Calculated results with some random noise added

With approximate HSE06, we obtain for In on interstitial sites in charge state +3 in anatase TiO2 a migration barrier (in all three dimensions) of 1.39 eV.
Calculations on Ru(i) with charge +4 in LiTaO3 (R3c) (rhombohedral, unpaired electrons: 2) with approximate r2SCAN (remark: In r2SCAN the search met a form with two or more host atoms on other elements' sites, 1.9 eV under the path's top) yield an activation energy for migration (in all three dimensions) of 3.86 eV.
With approximate r2SCAN, we obtain for Na_int, q = +1 in InGaZnO4 (P2/m) (ordered crystalline) a migration barrier (along [0 1 0]) of 0.7 eV.
Calculations on mobile interstitial P in the -1 charge state in quartz-type GeO2 with approximate HSE06 (remark: In r2SCAN a form with the displaced host atom further from the guest, or the host further rearranged, lies up to 0.3 eV below the lowest compact form) yield a migration barrier (in all three dimensions) of 2.12 eV.
With approximate HSE06, we obtain for migration of interstitial Ga in BeO (P63mc) (wurtzite, charge +1) a migration energy (within the (0 0 1) plane) of 1.77 eV.
With approximate r2SCAN, we obtain for the Co interstitial, q = +2 in fluorite CaF2 (unpaired electrons: 3) (remark: By the program's test, r2SCAN's top is a crossing of two electronic states, and not a smooth saddle) a migration barrier (in all three dimensions) of 2.07 eV.
Calculations on the interstitial Ni atom in the 0 charge state in zinc-blende ZnS with approximate r2SCAN yield a hopping barrier for long-range diffusion (in all three dimensions) of 0.77 eV.
With approximate r2SCAN, we obtain for diffusing Ga interstitials [+1] in ZrO2 (P21/c) (monoclinic) a migration barrier (along [1 0 1]) of 2.31 eV.
With approximate r2SCAN, we obtain for the interstitial Li atom carrying total charge +1 in β-Ga2O3 a migration barrier (along [0 1 0]) of 0.36 eV.
Calculations on scandium hopping via vacancies in ZnO (P63mc) (wurtzite, on Zn's site, paired with a vacancy of Zn, charge -1) with approximate r2SCAN yield an energy barrier for diffusion (excluding formation) (within the (0 0 1) plane) of 1.02 eV.
With approximate r2SCAN, we obtain for the Hf interstitial in the +4 charge state in GaN (P63mc) (wurtzite) (remark: In r2SCAN a form with the displaced host atom further from the guest, or the host further rearranged, lies up to 0.2 eV below the lowest compact form) an activation energy for migration (within the (0 0 1) plane) of 1.69 eV.
Calculations on Ga_i in charge state +3 in hexagonal La2O3 with approximate r2SCAN (remark: The lowest form's or the saddle's largest moves, in the smaller cell and then in HSE06, add up to over 0.8 Å, so HSE06's value is less sure) yield a kinetic barrier to long-range diffusion (within the (0 0 1) plane) of 1.14 eV.
With approximate r2SCAN, we obtain for the Cu_Co–V_Co complex in Co (P63/mmc) (hcp) a rate-limiting migration barrier (in all three dimensions) of 0.99 eV.
Calculations on interstitial In [+1] in silicon with approximate HSE06 yield an activation energy for migration (in all three dimensions) of 1.05 eV.
With approximate r2SCAN, we obtain for Si on interstitial sites [+2] in zinc-blende GaP an energy barrier for diffusion (excluding formation) (in all three dimensions) of 0.71 eV.
With approximate r2SCAN, we obtain for interstitial La atoms, q = +3 in SnO2 (rutile) (remark: The lowest form's or the saddle's largest moves, in the smaller cell and then in HSE06, add up to over 0.8 Å, so HSE06's value is less sure) a migration energy (in all three dimensions) of 2.16 eV.
With approximate HSE06, we obtain for Zr hopping via vacancies in Y2O3 (Ia-3) (bixbyite, on Y's site, paired with a vacancy of Y, charge -2) a hopping barrier for long-range diffusion (in all three dimensions) of 3.77 eV.
Calculations on Cl_O + V_O complex carrying total charge +1 in rock-salt MgO with approximate r2SCAN (remark: At the highest saddle the closed shell isn't the lowest electronic state) yield an energy barrier for diffusion (excluding formation) (in all three dimensions) of 4.11 eV.
With approximate r2SCAN, we obtain for the -2 state of Zn-site Ca with an adjacent Zn vacancy in ZnTe (zinc-blende) a migration barrier (in all three dimensions) of 1.2 eV.
With approximate r2SCAN, we obtain for Mn_i(+2) in InGaAs2 (ordered zinc-blende, unpaired electrons: 5) a migration enthalpy (within the (0 0 1) plane) of 0.97 eV.
Calculations on N migration by the interstitial mechanism in MoS2 (P63/mmc) (bulk 2H, charge -1) with approximate r2SCAN yield a diffusion barrier (within the (0 0 1) plane) of 2.38 eV.
With approximate r2SCAN, we obtain for Zr_i in charge state +2 in GaSb (F-43m) (zinc-blende, unpaired electrons: 2) (remark: If the spin changes on the way, to 0 unpaired electrons, the barrier in r2SCAN could be as low as 1.59 eV) a migration enthalpy (in all three dimensions) of 1.71 eV.
Calculations on Zn migration by the interstitial mechanism in In2O3 (Ia-3) (bixbyite, charge +2) with approximate r2SCAN yield an activation energy for migration (in all three dimensions) of 0.47 eV.
With approximate r2SCAN, we obtain for the +1 state of interstitial Na in polar orthorhombic HfO2 (remark: 2 of the search's elastic bands or relaxations gave no result, which could hide a lower path) a long-range migration barrier (along [0 0 1]) of 2.03 eV.